{"formula": "Hf6MnAs2", "sg": "R-3m", "xc": "ML-r2SCAN+rVV10", "predicted energy gap [eV]": 0.00}
{"formula": "Ba2SrO3", "sg": "Immm", "case": "F on O's site", "xc": "ML-HSE06", "remark": "further charges may be stable", "(+1/0) level relative to the valence band maximum [eV]": 3.57}
{"formula": "magnesium thiogallate", "sg": "Ama2, no. 40", "xc": "ML-HSE06", "predicted energy gap [eV]": 3.26}
{"formula": "As3S", "sg": "I-42m, no. 121", "xc": "ML-r²SCAN", "electrical resistivity at 300 K [uOhm cm]": 56}